Crystal  Space group  System  Functional  E_vac − EF [eV]
Nb2 Ta4 Ti3  I4/mmm  (107)-oriented surface  ML-r2SCAN  4.54
Ge1 Ir2 P1  P21/m  (001)-oriented surface  ML-r2SCAN  4.92
Zr6Fe7  Cmcm  (021) surface  ML-r2SCAN  3.43
TiVCoHg  P4/nmm  (100) surface  ML-r2SCAN  3.93
Au1 Sn3  I-42m  (112)-oriented surface  ML-r²SCAN+rVV10  4.31
CaLa6Gd3In3O2  Pmmn  (001) surface  ML-r2SCAN  2.57
B4 Mo4 Rh1  C2/m  (20-1)-oriented surface  ML-r2SCAN  4.68
Au1 Pt1 Sn3  I4mm  (100)-oriented surface  ML-LDA  4.58
Zr2CAl  P63/mmc  (10-12) surface  ML-PBEsol  3.34
Ba9 Ir2  Im-3  (321)-oriented surface  ML-r2SCAN  2.27
K3 La2 O4  P-3m1  (01-13)-oriented surface  ML-r2SCAN  2.09
As5 In6 Se1  C2/m  (20-1)-oriented surface  ML-r2SCAN  4.46